Estimated by a model fitted to DFT

baddeleyite-type HfO₂, Si–Se complex (Si(O)–Se(O)) by surrogate DFT-HSE06 (remark: shallow levels aren't counted) → (0/+2) defect level above the top of the valence band 2.99 eV
Si in Fd-3m, Re migration by the interstitial mechanism, diamond-cubic, charge 0 by estimated DFT-r2SCAN → migration barrier 1.58 eV
AlN, W–Li complex (W(Al)–Li(Al)) by ML-estimated DFT-HSE06 (remark: shallow levels aren't counted) → (−1/0) defect level above the top of the valence band 3.46 eV
β-Ga2O3 in C2/m, N on O's site next to interstitial Cl by ML-estimated DFT-HSE06 → pair binding energy (Fermi energy at mid-gap, positive = bound) 1.02 eV